A fitted model's guesses for materials that may not exist (not simulated directly).

ML-r2SCAN+rVV10 run on K2Li2S4Zr (#12), (201) surface finished: ionization potential = 4.39 eV
ML-r2SCAN run on Dy2SnS5 (Pbam), (100) surface (remark: 4f levels left out) finished: ionization potential = 6.28 eV
ML-r2SCAN+rVV10 run on Al2CdCu2Hg2Mn3Te10 (#5), (111) surface finished: ionization potential = 5.18 eV
ML-r2SCAN run on Dy2O5Sr2 (#64), (001) surface (remark: 4f levels left out) finished: ionization potential = 4.46 eV
ML-r2SCAN+rVV10 run on Sm2MoO6 (C2/c), (11-1) surface (remark: 4f levels left out) finished: ionization potential = 6.37 eV
ML-r2SCAN+rVV10 run on PbSe3Te (#161), (11-20) surface finished: ionization potential = 5.18 eV
ML-r2SCAN+rVV10 run on C30H10O2N10Se12 (P-1), (001) surface finished: ionization potential = 5.13 eV
ML-r2SCAN run on FKSeZn (#186), (10-10) surface finished: ionization potential = 4.67 eV
ML-r2SCAN run on cubic B7ClCu3O13 boracite, (331) surface finished: ionization potential = 6.81 eV
ML-r2SCAN run on Al2O6SmY (#2), (111) surface (remark: 4f levels left out) finished: ionization potential = 6.45 eV
ML-r2SCAN run on O4PoSn (#30), (110) surface finished: ionization potential = 6.59 eV
ML-r2SCAN+rVV10 run on Ga3HfP2Se4 (#60), (010) surface finished: ionization potential = 5.55 eV
ML-r2SCAN run on CsHgAsSe3 (P21/c), (112) surface finished: ionization potential = 4.92 eV
ML-r2SCAN+rVV10 run on SSn (#40), (010) surface finished: ionization potential = 4.74 eV
ML-r2SCAN run on O6Pa2Sr (#162), (0001) surface finished: ionization potential = 5.03 eV
ML-r2SCAN run on B2Na4O5 (#15), (010) surface finished: ionization potential = 4.00 eV
ML-r2SCAN+rVV10 run on KMnCuSbS4 (I-4), (101) surface finished: ionization potential = 4.25 eV
ML-r2SCAN+rVV10 run on Ca2Mg2P3 (#12), (201) surface finished: ionization potential = 3.30 eV
ML-r2SCAN run on NP3Si2Zn2 (#5), (001) surface finished: ionization potential = 5.08 eV
ML-r2SCAN+rVV10 run on Tl2HfSe3 (P31), (11-20) surface finished: ionization potential = 5.01 eV
ML-r2SCAN run on Zn3Hg3BC12S12N13 (P-1), (2-10) surface finished: ionization potential = 6.67 eV
ML-r2SCAN+rVV10 run on K2SnTe4 (#62), (101) surface finished: ionization potential = 4.38 eV
ML-r2SCAN run on InLa3O6 (Cmc21), (110) surface finished: ionization potential = 5.10 eV
ML-r2SCAN run on In6S12Te (#58), (211) surface finished: ionization potential = 5.83 eV